Surrogate-model predictions

Compound  Space group  Case  Functional  Remark  Result
m-HfO2  -  interstitial Cu next to interstitial F  ML-HSE06  -  binding energy (Fermi level at the host's own trapped hole's level) -0.32 eV
monoclinic ZrO2  P21/c  Ba_Zr substitution next to a Ta_Zr substitution  estimated HSE06  shallow levels aren't counted  +1/-1 level relative to the VBM 1.43 eV
quartz (SiO2)  P3221  nearest-neighbour configuration of substitutional F on the O site and a single Si interstitial  ML-HSE06  -  binding energy associated with F_O(+1) + Si_i(0) → F_O–Si_i(+1) 3.59 eV
α-Al2O3  -  Fe on Al's site next to interstitial C  surrogate HSE06  -  binding energy in the neutral charge state 1.38 eV
BN  F-43m  one O atom in place of a host N atom as a nearest neighbour of the F_N substitutional defect  ML-predicted HSE06  -  binding energy (positive if they attract) (F_N(+2) + O_N(+1) → F_N–O_N(+3)) -1.54 eV
wurtzite AlN  P63mc  Cr_i defect as a nearest neighbour of substitutional Ge on the Al site  ML-estimated HSE06  shallow levels aren't counted  0/-1 ionization level above the VBM 4.48 eV
diamond cubic Si  Fd-3m  Ni at an interstitial site and the Cl interstitial side by side  surrogate HSE06  shallow levels aren't counted  position of the +1/0 level above the VBM 1.02 eV
bulk 2H-WSe2  -  Ba_W substitutional defect and Sc substituting for W on neighbouring sites  ML-predicted HSE06  shallow levels aren't counted  -2/-3 thermodynamic level (from VBM) 1.24 eV
SiC  P63mc  Co in interstitial configuration carrying total charge 0, 4H  surrogate r2SCAN  -  diffusion barrier 1.45 eV
bixbyite Sc2O3  -  substitutional Sn on the Sc sublattice beside B replacing a Sc atom  estimated HSE06  shallow levels aren't counted  +2/+1 transition level relative to the CBM (downward) 5.21 eV
TaN  P-6m2  Sc_Ta + V_Ta complex, WC-type  ML-estimated r2SCAN  -  energy barrier for diffusion (excluding formation) 3.73 eV
zinc-blende SiGe  F-43m  Ga on Si's site next to Pd on Ge's site, an ordered alloy  ML-predicted HSE06  shallow levels aren't counted  ε(-1/-2) referenced to the valence band edge 1 eV